# Predictions of a model fitted to DFT for real and hypothetical materials (not simulated directly)

ML-r2SCAN+rVV10 predicts that non-crystalline Zr0.39Al0.26La0.22Zn0.13O0.974N0.437 (remark: a learned potential made the glass) has an elastic modulus of 116 GPa. ML-r2SCAN+rVV10 predicts that non-crystalline Al0.55Ga0.26Si0.19O0.638N0.638 (remark: a learned potential made the glass) has an elastic modulus of 175 GPa. ML-r2SCAN+rVV10 gives non-crystalline 50.4Ta2O5-20.5Y2O3-29.1HfO2 (mol%) (remark: a learned potential made the glass) an elastic modulus of 106 GPa. ML-r2SCAN+rVV10 predicts that non-crystalline 86.4SnO2-13.6La2O3 (mol%) (remark: a learned potential made the glass) has an elastic modulus of 110 GPa. ML-r2SCAN+rVV10 predicts that non-crystalline Ge40Sb24Se36 (remark: a learned potential made the glass) has an elastic modulus of 34.0 GPa. ML-r2SCAN+rVV10 gives non-crystalline 62.1TiO2-21.4Ta2O5-16.6Nb2O5 (mol%) (remark: a learned potential made the glass) an elastic modulus of 95 GPa. ML-r2SCAN+rVV10 predicts that non-crystalline Hf24Se38S38 (remark: a learned potential made the glass) has an elastic modulus of 34.1 GPa. ML-r2SCAN+rVV10 predicts that non-crystalline 58ZnO-42CaO (mol%) (remark: a learned potential made the glass) has an elastic modulus of 78 GPa. ML-r2SCAN+rVV10 predicts that amorphous Hf51Sc49 oxynitride with 42% N (remark: a learned potential made the glass) has an elastic modulus of 154 GPa. ML-r2SCAN+rVV10 predicts that non-crystalline Ge13Ag7Se63S17 (remark: a learned potential made the glass) has an elastic modulus of 16.6 GPa. ML-r2SCAN+rVV10 predicts that non-crystalline 74.2SiO2-11.9Al2O3-8.8P2O5-5In2O3 (mol%) (remark: a learned potential made the glass) has an elastic modulus of 67 GPa. ML-r2SCAN+rVV10 gives non-crystalline Sb21In18Te61 (remark: a learned potential made the glass) an elastic modulus of 22.7 GPa. ML-r2SCAN+rVV10 predicts that non-crystalline Al0.9Si0.1O0.891N0.439 (remark: a learned potential made the glass) has an elastic modulus of 185 GPa. ML-r2SCAN+rVV10 gives non-crystalline 45.5Al2O3-36.4Ga2O3-18.2WO3 (mol%) (remark: a learned potential made the glass) an elastic modulus of 115 GPa. ML-r2SCAN+rVV10 gives non-crystalline 92SiO2-8BaO (mol%) (remark: a learned potential made the glass) an elastic modulus of 62 GPa. ML-r2SCAN+rVV10 predicts that non-crystalline Ag16Se54Te30 (remark: a learned potential made the glass) has an elastic modulus of 23.9 GPa. ML-r2SCAN+rVV10 predicts that amorphous In61Si5Se34 (remark: a learned potential made the glass) has an elastic modulus of 37.1 GPa. ML-r2SCAN+rVV10 gives non-crystalline In48S18Se34 (remark: a learned potential made the glass) an elastic modulus of 39.6 GPa. ML-r2SCAN+rVV10 predicts that amorphous La84Al11Si5 oxide (remark: a learned potential made the glass) has an elastic modulus of 81 GPa. ML-r2SCAN+rVV10 gives non-crystalline 60.7Al2O3-10.3B2O3-17.1SiO2-12TiO2 (mol%) (remark: a learned potential made the glass) an elastic modulus of 132 GPa. ML-r2SCAN+rVV10 gives non-crystalline 55Y2O3-45TiO2 (mol%) (remark: a learned potential made the glass) an elastic modulus of 117 GPa. ML-r2SCAN+rVV10 gives non-crystalline 72.6HfO2-23.6Al2O3-3.8Ta2O5 (mol%) (remark: a learned potential made the glass) an elastic modulus of 152 GPa. ML-DFT-r2SCAN gives a-Ta76Ni18B6 (remark: a learned potential made the glass; the modulus is about 15% above a fully relaxed glass's) an elastic modulus of 149 GPa. ML-r2SCAN+rVV10 gives non-crystalline Sb48Se46Ga6 (remark: a learned potential made the glass) an elastic modulus of 23.7 GPa. ML-r2SCAN+rVV10 gives amorphous Ta91Sc5Hf4 oxide (remark: a learned potential made the glass) an elastic modulus of 94 GPa. ML-r2SCAN+rVV10 gives non-crystalline 44.6HfO2-27.2SiO2-19.6TiO2-8.7Al2O3 (mol%) (remark: a learned potential made the glass) an elastic modulus of 116 GPa. ML-r2SCAN+rVV10 predicts that non-crystalline 49.3La2O3-46.3TiO2-4.5SiO2 (mol%) (remark: a learned potential made the glass) has an elastic modulus of 87 GPa. ML-r2SCAN+rVV10 gives amorphous Ni78O18Co4 at 1.626 g/cm³ (remark: a learned potential made the glass) an elastic modulus of 94 GPa. ML-r2SCAN+rVV10 gives non-crystalline 66ZnO-34ZrO2 (mol%) (remark: a learned potential made the glass) an elastic modulus of 106 GPa. ML-DFT-r2SCAN gives non-crystalline Ni30N70 (remark: a learned potential made the glass; the modulus is about 15% above a fully relaxed glass's) an elastic modulus of 66 GPa. ML-r2SCAN+rVV10 predicts that non-crystalline 42.4Na2O-27.1Al2O3-30.5SiO2 (mol%) (remark: a learned potential made the glass) has an elastic modulus of 62 GPa. ML-r2SCAN+rVV10 predicts that amorphous Hf65Nb22Si13 oxide (remark: a learned potential made the glass) has an elastic modulus of 117 GPa.